Rough figures, taken from calculations and perturbed at random.

Approximate DFT-HSE06 | a nearest-neighbor Al_Ge–Al_Ge pair in hexagonal GeO2 | (-1/-2) defect level above the top of the valence band | 2.64 eV
Based on approximate DFT-r2SCAN, the (-1/-3) defect level above the top of the valence band for a nearest-neighbor C_N–Ge_Si pair in beta-Si3N4 (P6_3/m, hexagonal) (remark: some electrons of C_N–Ge_Si(-3) may be the host's own) is estimated at 4.2 eV.
For a nearest-neighbor Li_Al–Si_Al pair in AlN, approximate DFT-HSE06 gives the (0/-1) defect level above the top of the valence band as 1.34 eV.
Turning to As_N in AlN (remark: As_N can rearrange into a lower defect; at or just beyond a band edge in HSE06), the approximate PBE0 (0/-1) defect level above the top of the valence band amounts to about 6.39 eV.
Q: What is the approximate DFT-HSE06 (+1/0) defect level above the top of the valence band for a nearest-neighbor C_N–O_N pair in AlN? A: 0.99 eV.
At the approximate DFT-r2SCAN level, the (+1/-1) defect level above the top of the valence band for a nearest-neighbor Cl_O–O_i pair in sapphire (Al2O3) is about 3.0 eV.
Approximate DFT-r2SCAN (-1/-2) defect level above the top of the valence band for a nearest-neighbor B_Si–C_N pair in sinoite (Si2N2O) (remark: B_Si–C_N can rearrange into a lower defect): 2.8 eV.
Property: (+1/0) defect level above the top of the valence band; system: Al on Ga's site next to Li on Zn's site in InGaZnO4 (P2/m, an ordered alloy); approximate PBE0 value: 0.44 eV.
